Within an ML model of the study of adsorption in HSE06+D4 (starting from r2SCAN's structures), a (001)-oriented orthorhombic NdAlO3 surface (space group Cmm2) is found to have a HSE06-D4 adsorption energy of OH of 0.75 eV.
Within ML-RPBE, the (11-22) surface of Fe3Ni2Tl3 (space group P63/mcm) is found to have a ΔE_N (RPBE) of 0.05 eV.
a (001)-oriented orthorhombic CaAl2Te2Se2 surface (space group Cccm) was studied in ML-RPBE, where its ΔE_N (RPBE) equals 1.73 eV.
a (0001)-oriented rhombohedral Fr3Ag3As2 surface (space group R-3m) was studied in ML-RPBE, where its ΔE_H (RPBE) equals 0.92 eV.
a (112)-oriented tetragonal BAlSb2 surface (space group P-4m2) was studied in ML-RPBE, where its ΔE_O (RPBE) equals -0.80 eV.
Within an ML model of the study of adsorption in HSE06 (starting from r2SCAN's structures), a (01-15)-oriented rhombohedral Zr2GeAs surface (space group R-3m) is found to have a hydrogen adsorption energy calculated with the HSE06 hybrid functional of -0.21 eV.
a (210)-oriented tetragonal YGa11 surface (space group I41/amd) was studied in ML-r²SCAN, where its ΔE_O* (r2SCAN) equals -0.79 eV.
a (001)-oriented tetragonal MgNb3Hg surface (space group P4/nmm) was studied in ML-RPBE, where its ΔE_OOH* (RPBE) equals 3.13 eV.
a (010)-oriented monoclinic HgVNbO6 surface (space group Cm) was studied in ML-BEEF-vdW, on RPBE's structures, where its ΔE_CO* (BEEF-vdW) equals -0.46 eV.
Within ML-RPBE, the (001) surface of TmNb3MoS8 (space group Cmcm) is found to have a ΔE_O (RPBE) of 0.18 eV.
Within ML-RPBE, a (10-2)-oriented monoclinic Pd5Te4 surface (space group P21/c) is found to have a ΔE_S (RPBE) of 0.35 eV.
Within ML-RPBE, a (110)-oriented tetragonal CsRh14Te2 surface (space group P4/mmm) is found to have a ΔE_H (RPBE) of -0.46 eV.